Machine-learning estimates, not calculations

formula	functional	separation work [J m⁻²]
cubic Sr3SnO(110)/trigonal Zr5Te6(11-20) interface	ML-r2SCAN+rVV10	0.9
Fm-3m Au(110) on Pm-3m MgAg(111)	ML-r2SCAN+rVV10	3.1
P63/mmc MnSb(10-10) on Pnma Co2Si(001)	ML-r2SCAN+rVV10	2.6
W(100) (Im-3m)/hexagonal Pm(0001) interface	ML-r2SCAN+rVV10	3.6